{"formula": "stack with a mixed oxide of europium (50%) and indium (50%) between amorphous SiO2 and amorphous HfO2", "xc": "ML-DFT-r2SCAN", "remark": "a learned potential made the glass; this method failed a lab check; the HfO2 is largely crystalline", "threshold shift [V]": -0.30}
{"formula": "amorphous Ge19Se72Te9", "xc": "ML-r²SCAN+rVV10", "remark": "a learned potential made the glass", "density [g/cm³]": 4.3}
{"formula": "Ba2Sc4ZnIn3Au", "sg": "P4/mmm", "xc": "ML-DFT-r2SCAN", "plasma frequency [eV]": 2.5}
{"formula": "Co0.66Fe0.1B0.14P0.1 glass", "xc": "ML-DFT-r2SCAN", "remark": "a learned potential made the glass", "density [g/cm³]": 8.0}
{"formula": "PdH on top of GaN(0001)", "xc": "ML-r²SCAN with HSE06 band edges", "remark": "this method failed a lab check", "electron barrier [eV]": 1.6}
{"formula": "Cu6As4S9", "sg": "P1", "case": "N on As's site", "xc": "ML-r²SCAN with HSE06 band edges", "remark": "further charges may be stable", "transition level above valence band (0/-1) [eV]": 0.4}
{"formula": "Zr2Nb2Bi", "sg": "P4/mbm", "case": "paired Nb-on-Bi and Bi-on-Nb antisites, charge: 0", "xc": "ML-DFT-r2SCAN", "energy to exchange two nearby atoms [eV]": 1.1}
{"formula": "GdPt2Al4", "sg": "I4/mmm", "xc": "ML-DFT-r2SCAN", "bulk modulus [GPa]": 136}
{"formula": "bilayer HfCl3", "xc": "ML-r²SCAN+rVV10", "remark": "this method failed a lab check", "work of separation [J/m²]": 0.20}
{"formula": "Hf3NiAs4", "sg": "P-3m1", "case": "(0001) surface", "xc": "ML-DFT-r2SCAN", "work function [eV]": 4.8}
{"formula": "Cu6Mg4TaAsO12", "sg": "C2/m", "xc": "ML-DFT-r2SCAN", "energy of formation [eV per atom]": -1.8}
{"formula": "hexagonal GaS(0001) grown on tetragonal Cu2ZnSnSe4(100)", "xc": "ML-r²SCAN+rVV10 with HSE06 band edges", "valence offset (film less substrate) [eV]": -0.1}
{"formula": "cubic La(111)/hexagonal WSe2(0001) contact", "xc": "ML-r²SCAN+rVV10 with HSE06 band edges", "remark": "this method failed a lab check", "electron barrier [eV]": 0.5}
{"formula": "trirutile MgSb2O6(001) grown on cubic GaAs(111)B", "xc": "ML-r²SCAN+rVV10 with HSE06 band edges", "valence offset (film less substrate) [eV]": -2.5}
{"formula": "Hf2Pd on top of InAlAs2(001)", "xc": "ML-r²SCAN with HSE06 band edges", "remark": "this method failed a lab check", "electron barrier [eV]": 0.5}
{"formula": "Y2Cr3FeSe6S2", "sg": "P4mm", "xc": "ML-DFT-HSE06", "estimated band gap [eV]": 0.1}